ML estimates

- ordered B8H5Ti0.5Zr0.5O2 (C2/m, no. 12): ML-r2SCAN+SOC conduction band spin-splitting energy 0 meV
- C9H10N2In (P-1, no. 2): ML-r2SCAN+SOC conduction band spin-splitting energy 0 meV
- CsRb2Al9 (I-4m2): ML-r2SCAN+SOC conduction band spin-splitting energy 2 meV
- La2AuGaS5 (Cmc21, no. 36): ML-r2SCAN+SOC conduction band spin-splitting energy 0 meV
- Rb4BeAl2Sb6 (P1, no. 1): ML-r2SCAN+SOC conduction band spin-splitting energy 5 meV
- spinel magnesium indium selenide: ML-r2SCAN+SOC conduction band spin-splitting energy 0 meV
- Mn22H24N2O6 (P-1, no. 2): ML-r2SCAN+SOC conduction band spin-splitting energy 0 meV
- Na3Lu3PbS8 (R-3m): ML-r2SCAN+SOC conduction band spin-splitting energy 0 meV